Estimates for ideal, clean interfaces

Formula; Method; Remark; Work of separation W_sep [J/m²]
LaZn(110) (Pm-3m) on a Fe(110) (Im-3m) substrate; surrogate r2SCAN+rVV10; -; 3.05
Bi(01-12) (R-3m) on a ScPtSb(110) (F-43m) substrate; surrogate r2SCAN+rVV10; this method failed a lab check: work of separation; 1.2
Os(0001)/Nb2O5(100); surrogate r2SCAN+rVV10; this method failed a lab check: a work of adhesion's change between two substrates; 1.54
P4/mmm NbRu(110) on R-3c CaCO3(0001); surrogate r2SCAN+rVV10; this method failed a lab check: work of separation; 1.13
Fm-3m TbTe(100) on Pnnm In4Te3(010); surrogate r2SCAN+rVV10; this method failed a lab check: work of separation; 0.48
CoAl(110)/Ta-terminated Ta2N(0001); surrogate r2SCAN+rVV10; this method has passed no lab check, and failed one on pairs that react; 5.04
Sb2Se3(100) (Pnma) on a TaON(100) (P2_1/c) substrate; surrogate r2SCAN+rVV10; -; 0.34
Mo3Ga(110) (Pm-3n) on a Cu3Sn(100) (Pmmn) substrate; surrogate r2SCAN+rVV10; -; 3.71
V3Sb(110) (Pm-3n) on a SrTiO3(110) (Pm-3m) substrate; surrogate r2SCAN+rVV10; this method failed a lab check: work of separation; 2.64
MgBr2(0001) (P-3m1) on a RbLaS2(10-14) (R-3m) substrate; surrogate r2SCAN+rVV10; -; 0.23
AuI(001) (P4_2/ncm) on a Na2Te(110) (Fm-3m) substrate; surrogate r2SCAN+rVV10; -; 0.21
TiB2(0001) (P6/mmm) on an Y2BiO2(103) (I4/mmm) substrate; surrogate r2SCAN+rVV10; -; 2.8
Pm-3m MgAg(111) on F-43m GaP(111)B; surrogate r2SCAN+rVV10; this method failed a lab check: work of separation; 1.99
MgF2(100) (P4_2/mnm) on a ZnGeP2(110) (I-42d) substrate; surrogate r2SCAN+rVV10; -; 0.27
YPt3(100) (Pm-3m) on a NbB(010) (Cmcm) substrate; surrogate r2SCAN+rVV10; -; 5.32
Mo2B(101) (I4/mcm) on an YSi2(10-10) (P6/mmm) substrate; surrogate r2SCAN+rVV10; -; 4.19
Pd(111)/TaB(111); surrogate r2SCAN+rVV10; this method has passed no lab check, and failed one on pairs that react; 4.55
NiSi(001) (Pnma) on a HfB2(0001) (P6/mmm) substrate; surrogate r2SCAN+rVV10; -; 4.55
Pd3Sn(110) (Pm-3m) on a MoO2(010) (P2_1/c) substrate; surrogate r2SCAN+rVV10; -; 1.27
Im-3m Cr(111) on Fm-3m Cu(111); surrogate r2SCAN+rVV10; -; 2.96
Bi3Se4(0001) (R-3m) on a TaNi2(112) (I4/mmm) substrate; surrogate r2SCAN+rVV10; -; 2.32
NiAs(10-11) (P6_3/mmc) on a LiGa(110) (Fd-3m) substrate; surrogate r2SCAN+rVV10; -; 1.88
Ti2InN(10-10) (P6_3/mmc) on a Ti2O(10-10) (P-3m1) substrate; surrogate r2SCAN+rVV10; -; 3.49
CuCrO2(1-102) (R-3m) on a K2O(110) (Fm-3m) substrate; surrogate r2SCAN+rVV10; -; 1.04
Cu3TaS4(100) (P-43m) on a Cu2HgGeS4(001) (I-42m) substrate; surrogate r2SCAN+rVV10; -; 0.96
Fm-3m LaTe(100) on P-6m2 MoC(10-10); surrogate r2SCAN+rVV10; -; 2.49
Nb2AlC(0001) (P6_3/mmc) on a Dy(10-10) (P6_3/mmc) substrate; surrogate r2SCAN+rVV10; -; 3.2
Ga(010)/MoB(110); surrogate r2SCAN+rVV10; this method has passed no lab check, and failed one on pairs that react; 2.52
Ta2B(001) (I4/mcm) on a CoGe(001) (C2/m) substrate; surrogate r2SCAN+rVV10; -; 4.84
Rb2PtCl6(100) (Fm-3m) on a Ba2ZrO4(001) (I4/mmm) substrate; surrogate r2SCAN+rVV10; -; 0.24
VTc(100) (Pm-3m) on a ZnAl2Se4(001) (I-4) substrate; surrogate r2SCAN+rVV10; this method failed a lab check: work of separation; 2.25
Pnma SrCaGe(100) on Pnma PbBr2(100); surrogate r2SCAN+rVV10; -; 1.08